Estimated by a model fitted to DFT

Task: estimate the ML-r2SCAN+rVV10 result for Hf(0001) on Al-ended Ti2AlN(0001) (211 MAX structure) (remark: this method has passed no lab check, and failed one on pairs that react).
Answer: reversible work per unit area to separate the interface into two free surfaces 3.61 J m-2